At the ML-r²SCAN level, Pr2VSbO8 in I-4m2 (remark: 4f levels left out) shows a predicted dE_g^dir/d ln V of -2.62 eV.
At the ML-r2SCAN+rVV10 level, the lanthanum samarium holmium telluride La3SmHo2Te9 in Cmcm (remark: 4f levels left out) shows a predicted dE_g^dir/d ln V of 2.58 eV.
At the ML-r²SCAN level, La2O2(O2) in C2/m shows a predicted dE_g^dir/d ln V of -1.83 eV.
According to ML-r2SCAN+U, FeTiPO6 in P-31c has a predicted dE_g^dir/d ln V of -3.19 eV.